Predictions of a model fitted to DFT for known or invented materials:

Compound  Space group  System  Functional  Remark  Result
SrHfSnS5  P21/m  -  ML-r²SCAN  -  shear elastic modulus 25 GPa
AgIn(CO3)2  R-3, No. 148  point defect Br(O)  an ML model of the study of a defect (r2SCAN, against HSE06's band edges, with one trapped carrier's self-interaction removed)  further charges may be stable  ΔEf of the defect at midgap under optimal growth conditions for its formation 3.3 eV
amorphous Se0.65Ge0.27Ga0.08  -  -  ML-r2SCAN+D3  a learned potential made the glass  formation energy E_f -0.3 eV/atom
Rb3SbSe4  I-43m  -  ML-HSEsol  without LO-TO splitting  ω_max(Γ) 257 cm⁻¹
(0 0 1) K2Zn5P4 surface  Cmcm, No. 63  -  ML-r²SCAN  -  ionisation energy 2.9 eV
NbV3Co5Sb5  P21/c, No. 14  point defect Ge(Sb)  ML-r2SCAN with HSE06 band edges  further charges may be stable  (0/1-) acceptor level above the valence band 0.2 eV
In0.625Ga0.375As0.6875P0.3125/In0.625Ga0.375As on In0.125Ga0.875As(001)  -  -  ML-HSE06+SOC  this method failed a lab check  ΔEv (In0.625Ga0.375As0.6875P0.3125 relative to In0.625Ga0.375As) -0.2 eV
P4/mbm Hf3Si2(100) on P-3m1 MgI2(0001)  -  -  ML-r2SCAN+rVV10 with HSE06 band edges  this method failed a lab check  electron barrier height 0.4 eV
Co0.61Fe0.24Nb0.15 glass  -  -  ML-r²SCAN  a learned potential made the glass  ρ 8.6 g/cm3
Tl2SnAs2O6  R-3m, No. 166  -  ML-r2SCAN+rVV10  -  hole effective mass 1.7 m_e
amorphous Ge0.32Si0.29S0.21Te0.14Sb0.04  -  -  ML-r2SCAN+D3  a learned potential made the glass  formation energy E_f -0.1 eV/atom
Tm2Ag5Al5  Pmmm, No. 47  point defect V(Al)[0], Al-rich limit  ML-r²SCAN  -  E_form 1.4 eV
Cu2PbGeS4  I-42m, No. 121  point defect Cu(Pb)  ML-r2SCAN with HSE06 band edges  further charges may be stable  (0/1-) acceptor level above the valence band 0.1 eV
C5H8AgBrN2  C2/m, No. 12  -  ML-r2SCAN+rVV10  -  hole effective mass 2.9 m_e
amorphous Te0.45Se0.31Si0.24  -  -  ML-HSE  a learned potential made the glass  predicted band gap (tail states excluded) 1.9 eV
RbSb2O4(PO4)  C2/c  -  ML-HSE  -  predicted VBM–CBM gap 4.3 eV
Bi2Se3 (2L)  -  -  ML-r2SCAN+rVV10  this method failed a lab check  work of separation 0.29 J/m^2
ScAg4/BeTe(110)  -  -  ML-r2SCAN with HSE06 band edges  this method failed a lab check  electron barrier height 1.5 eV
TiO2  Pbca, No. 61  point defect Cu(i), under the most favorable growth conditions for the defect  ML-r2SCAN+rVV10 with HSE06 band edges  further charges may be stable  defect formation energy at mid-gap 0.4 eV
1L GaS/Fe(110) interface  -  -  ML-r2SCAN+rVV10  -  unrelaxed W_sep 1.1 J/m^2
GdCdC5O10  P21/c, No. 14  T = 300 K  ML-r²SCAN  -  isotopically pure κph 1.8 W m-1 K-1
amorphous hafnium silicon oxynitride (Hf0.84Si0.16O1.24N0.507)  -  -  ML-r2SCAN+rVV10  a learned potential made the glass  ΔEf -3.0 eV/atom
amorphous Li55Al29Nb16 oxide  -  -  ML-r2SCAN+rVV10  a learned potential made the glass  E 91 GPa
amorphous PbO-Nb<sub>2</sub>O<sub>5</sub>-Al<sub>2</sub>O<sub>3</sub> (molar ratio 85.1:10.9:4)  -  -  ML-r²SCAN  a learned potential made the glass  static dielectric constant ε0 21